According to ML-r²SCAN, Ta2CAs (R-3) has a unscreened plasma energy of free electrons of 4.59 eV.
According to ML-r²SCAN, YIrGe<sub>2</sub> (#71) has a hydrostatic bulk modulus of 132 GPa.
According to ML-r²SCAN, LaTh<sub>2</sub>Re<sub>3</sub>O<sub>6</sub> (#38) has a magnetisation of 0.007 T.
According to ML-r2SCAN+U+rVV10, NiW<sub>2</sub>O<sub>7</sub> (#4) has a magnetisation of 0.000 T.
According to ML-r²SCAN, La<sub>2</sub>Zn<sub>4</sub>GaSi<sub>3</sub> (#115) has an interband ε2 (1 eV) of 34.9.
At the ML-r2SCAN+rVV10 level, Sc<sub>6</sub>NiI<sub>10</sub> (#2) shows a density of 4.86 g/cm³.
At the ML-r²SCAN level, Y<sub>3</sub>InO<sub>2</sub> (#194) shows a cohesive energy of 5.66 eV/atom.
At the ML-r²SCAN level, Pt3Bi (Cmmm) shows an interband ε2 (0.5 eV) of 52.